Read every value below as a machine-learned estimate of what the stated method would give, not as a calculation or measurement. Some random noise has been added.

In the surrogate HSE06 description of one Pd atom in place of a host Ge atom directly beside one O atom in an interstitial position in SiGe, ordered as zinc blende (the real alloy is random), the defect binding energy (pair and separate parts all uncharged, positive means bound) is 0.0 eV.
Method: surrogate r2SCAN; property: separation energy per unit area (after relaxation, impurity kept on the side that minimizes the energy); structure: CuAl2-type Ta2Si(112) coated with Au(111), with F at 0.58 monolayer coverage at the boundary (remark: not checked against measurements); value: about 0.19 J/m².
The entry for a layer of Ce(001) on a substrate of C40-type TaSi2(10-11) with 1.00 ML of F sandwiched between them (remark: not checked against measurements) records the surrogate r2SCAN work of separation as about 2.00 J/m2.
The segregation energy for a single Sn atom replacing Si at the YB2 (relaxed from COD 1510853)/Si(111) interface (remark: an idealized interface), according to surrogate r2SCAN, is 0.0 eV.
For one Nb atom in place of a host Ga atom with the Nb-on-Ga substitution as its nearest neighbour in β-Ga2O3, we find the surrogate HSE06 binding energy (drop in energy from two distant neutral defects to one neutral pair) to be -0.4 eV.
Modelling an extra Cl atom between lattice sites next to O at a site normally held by Si in silicon with surrogate HSE06, one finds that the pair binding energy (energy of the isolated neutral defects minus that of the neutral pair) is 3.1 eV.
For Sb(0001) on Sr2TiO4(001) (K2NiF4 structure) with 5.8 atoms/nm² of H trapped beneath the film (remark: not checked against measurements), surrogate r2SCAN gives the relaxed separation work (lower of the values for leaving the impurity on the film or on the substrate) as about 0.3 J/m².
As for Nb at an interstitial site immediately neighbouring one Mn atom in an interstitial position in ZnTe, the neutral-pair binding energy (positive when the pair is more stable than its separate neutral parts) with surrogate HSE06 comes out at 2.7 eV.
The interfacial work of separation that surrogate r2SCAN assigns to an interface holding C at a dose of 8.3e14 cm^-2 between Ta(110) and rhombohedral trifluoride-type AlF3(01-12) (remark: not checked against measurements) is 1.01 J/m².
The value we adopt for the surrogate r2SCAN solute segregation energy (energy with the dopant at its preferred interface site less that with it in the semiconductor) of the C_i defect at the interface of Cr (bcc) on Si(001) (remark: an idealized interface) is -2.23 eV.
The surrogate HSE06 prediction for the neutral complex binding energy of the Mo_i defect as a nearest neighbour of a single Y atom replacing Si in silicon is 1.9 eV.
Result for RuAl(110) on Sr-ended orthorhombic perovskite-type SrHfO3(101) with 4.5 B atoms per square nanometre where the two meet (remark: not checked against measurements), surrogate r2SCAN level, interfacial work of separation (both surfaces relaxed, impurity retained by the one that binds it more strongly): 1.72 J/m².
In the surrogate HSE06 description of Al at a site normally held by La and one Se atom in place of a host O atom on neighbouring sites in La2O3, the pair binding energy (energy of the isolated neutral defects minus that of the neutral pair) is about 0.1 eV.
For an interstitial Al atom placed at the Pt3Si (cementite type)-on-Ge(111) interface (remark: an idealized interface), the surrogate r2SCAN dopant segregation energy (best interface site relative to the semiconductor interior, negative if the interface is preferred) is -4.1 eV.
Property: complex binding energy (sum of the two neutral formation energies minus that of the neutral pair); system: the Cr_Ge substitutional defect in the first coordination shell of a substitutional Zr atom in Ge (Fd-3m); surrogate HSE06 value: 1.6 eV.
